| formula | symmetry | case | functional | remark | result |
|---|---|---|---|---|---|
| InCuP | Pnma | neutral indium vacancy, In-rich | ML-r²SCAN | - | ΔEf 0.25 eV |
| CsKSnO3 | Cmcm | - | ML-r2SCAN+U | - | modulus of elasticity in shear 21.1 GPa |
| Ti3Ga on AlN(0001) | - | - | ML-r2SCAN with HSE06 band edges | this method failed a lab check | Schottky barrier height for electrons 2.80 eV |
| RbK2GdV2O8 | P-3m1 | (10-11) surface | ML-r2SCAN+rVV10 | - | specific surface energy 0.63 J/m2 |